Learned estimates of DFT results for materials that may not exist (not first-principles results):

We ran ML-DFT (r2SCAN) on hexagonal La3MoPd5 [No. 190] and found that its bulk elastic modulus is 97 GPa. When Ti on Al's site in ZnInAlO4 [Cmcm] is calculated with ML-hybrid DFT (HSE06) (remark: further charges may be stable), the charge-state transition level (+/0) referenced to the VBM is 3.15 eV. We ran ML-r²SCAN with HSE06's shift on amorphous Mg29Sn28In27W16 oxide (remark: a learned potential made the glass; this method failed a lab check) and found that its estimated Tauc band gap is 3.57 eV. We ran ML-r²SCAN+rVV10 on cubic CdS (110) on a Ti2Se (100) substrate (remark: this method failed a lab check) and found that its work of interfacial separation is 2.06 J/m². We ran an ML model of a dielectric-dependent hybrid + SOC on a BaZrO3/KTaO3 heterostructure, pseudomorphic on Ca0.5Pb0.5Zr0.5Sn0.5O3(001) (remark: this method failed a lab check) and found that its valence band offset of BaZrO3 with respect to KTaO3 is -0.32 eV. We ran ML-r²SCAN with HSE06 band edges on a vanadium substitutional on Mg in rhombohedral Mg3B20 [No. 160] (remark: further charges may be stable) and found that its charge-state transition level (+/0) referenced to the VBM is 0.79 eV. When Lu5Si3 on AlGaN2 (10-10) is calculated with ML-r²SCAN with HSE06 band edges (remark: this method failed a lab check), the ΦBn is 1.53 eV. We ran ML-DFT (r2SCAN) on hexagonal Nb6In5Sn4Ru11 [No. 186] and found that its plasma frequency is 1.60 eV.